Estimates, from a fitted model

ML-estimated band gap [electron volts]:
Nd2FeCrO6 (neodymium iron chromium oxide): 1.9
As0.92Gd0.08Se: 1.3
BaNd2Sc2O7: 5.0
C9Br0.5I9.5O2: 1.9
Ni0.85Cd0.15O (nickel cadmium oxide) (P6_3mc): 3.1
Cu2SSe3SnZn: 1.2
CoFe2O12V3: 1.6
NiCr0.93Ga0.07O2 (nickel chromium gallium oxide): 1.9